# Values estimated by a neural network

According to ML-r²SCAN+rVV10, MnNb2Se6 (C2/m) has a shear modulus G of 22 GPa.

At the ML-r²SCAN level, Hf2Ti5Nb3Si5 (I4/mmm) shows a shear modulus G of 76 GPa.

According to ML-r²SCAN+U, BaSr2FeO5 (Immm) has a shear modulus G of 57 GPa.

At the ML-r²SCAN level, La2PdTi3Ge4 (C2/c) shows a shear modulus G of 55 GPa.

According to ML-r²SCAN+rVV10, AlIn3Sb2S6 (I-4m2) has a shear modulus G of 15 GPa.

At the ML-r²SCAN+D4 level, Si3BN5 (R-3) shows a shear modulus G of 103 GPa.

According to ML-r²SCAN, Mg2Cu2Au3 (Cmmm) has a shear modulus G of 31 GPa.

At the ML-r²SCAN level, Ca8CoSn16Rh (Pmm2) shows a shear modulus G of 24 GPa.